crystal, functional, remark, mass per unit volume [g cm⁻³]
amorphous Hf74Lu16Zr10 oxide, ML-r2SCAN+rVV10, a learned potential made the glass, 9.07